RhSe (space group R-3m)
functional: ML-r2SCAN+rVV10
highest plasma frequency: 5.50 eV

Hf₂Ni₂Ir₂SiAl (space group P4̄m2, no. 115)
functional: ML-r2SCAN
highest plasma frequency: 2.98 eV

Zr₂In₂Sn (space group P4/mbm, no. 127)
functional: ML-r2SCAN
highest plasma frequency: 2.37 eV

Sr₄Au₂Rh₅ (space group P2/m, no. 10)
functional: ML-r2SCAN+rVV10
highest plasma frequency: 3.53 eV

Ni₅MnZn₄ (space group Cmmm, no. 65)
functional: ML-r2SCAN
highest plasma frequency: 5.59 eV

LaGa₆Al (space group P4/mmm, no. 123)
functional: ML-r2SCAN
highest plasma frequency: 6.44 eV

La10Ga3Bi3 (space group P-62m)
functional: ML-r2SCAN
highest plasma frequency: 1.66 eV

Ga₉CuSi₂Sn₃Au₃ (space group R3̄m, no. 166)
functional: ML-r2SCAN
highest plasma frequency: 5.70 eV